A fitted model's guesses for materials that may not exist

With ML-DFT (r2SCAN), we obtain for glassy ZnO-TiO2 (molar ratio 66:34) (remark: a learned potential made the glass) a static relative permittivity εr of 18.9.
With ML-DFT (r2SCAN), we obtain for glassy Hf0.76Al0.24O0.79N0.73 (remark: a learned potential made the glass) a static relative permittivity εr of 21.4.
Calculations on glassy CaO-Al2O3-SiO2-B2O3 (molar ratio 39:18.2:35.2:7.5) with ML-DFT (r2SCAN) (remark: a learned potential made the glass) yield a static relative permittivity εr of 7.8.
With ML-DFT (r2SCAN), we obtain for glassy SiO2-Al2O3-B2O3-TiO2 (molar ratio 62.1:14.3:9.9:13.7) (remark: a learned potential made the glass) a static relative permittivity εr of 5.19.
With ML-DFT (r2SCAN), we obtain for glassy Ta2O5-Y2O3-SiO2 (molar ratio 63.7:13.3:23) (remark: a learned potential made the glass) a static relative permittivity εr of 15.8.
Calculations on glassy SnO2-ZnO-Ga2O3 (molar ratio 75.3:21.6:3.1) with ML-DFT (r2SCAN) (remark: a learned potential made the glass) yield a static relative permittivity εr of 14.5.
Calculations on glassy La67Ga21Ba8Se4 with ML-DFT (r2SCAN) (remark: a learned potential made the glass) yield a static relative permittivity εr of 20.4.
Calculations on glassy B2O3-TeO2 (molar ratio 85.2:14.8) with ML-DFT (r2SCAN) (remark: a learned potential made the glass) yield a static relative permittivity εr of 4.30.